Estimated by a model fitted to DFT

compound & space group & system & method & result \\
\hline
4H-SiC & - & one Sn atom in place of a host C atom in the first coordination shell of Ti occupying one Si site & ML-HSE06 & stabilization energy of the pair in Sn_C(+2) + Ti_Si(0) → Sn_C–Ti_Si(+2) 0.91 eV \\
monoclinic HfO2 & - & Cd on the Hf site next to an Y atom occupying a Hf site & ML-predicted HSE06 & binding energy at E_F = the conduction band's bottom -0.32 eV \\
alpha-quartz GeO2 & P3121 & As on O's site next to P on Ge's site & estimated HSE06 & binding energy (attraction positive) for As_O(+2) + P_Ge(+1) → As_O–P_Ge(+3) -0.74 eV \\
wurtzite GaN & - & Si on Ga's site next to Y on Ga's site & ML-predicted HSE06 & binding energy of the neutral pair 0.14 eV \\
alpha-quartz SiO2 & P3221 & Hf on Si's site next to Na on Si's site & estimated HSE06 & binding energy evaluated at the valence band's top 0.92 eV \\
2H-AlN & - & As on N's site next to Li on Al's site & ML-HSE06 & binding energy (positive if they attract) (Fermi level at the conduction band's bottom) 0.43 eV \\
α-Al2O3 & - & nearest-neighbour configuration of one Sb atom in place of a host Al atom and P on the O sublattice & ML-predicted HSE06 & binding energy at E_F = the valence band's top -2.93 eV \\
β-gallium sesquioxide & - & Sn atom occupying a Ga lattice site next to an interstitial vanadium atom & surrogate HSE06 & pairing energy for (Sn(Ga)–vanadiumᵢ)²⁺ formed from Sn(Ga)⁺ + vanadiumᵢ⁺ (positive = bound) -0.39 eV \\